Estimates from a network trained on simulations for real and hypothetical materials (not simulated directly).

* AgCd2AlSe4 (I-42m, no. 121), silicon on the aluminum site, in the growth environment that most promotes this defect: ML-r2SCAN with HSE06 band edges (remark: further charges may be stable) E_form at the VBM (q = -1) 3.7 eV
* Zn3O(SO4)2 (P2_1/m, no. 11), indium on the zinc site, in the growth environment that most promotes this defect: ML-r2SCAN with HSE06 band edges (remark: further charges may be stable) E_form at the VBM (q = -1) 6.3 eV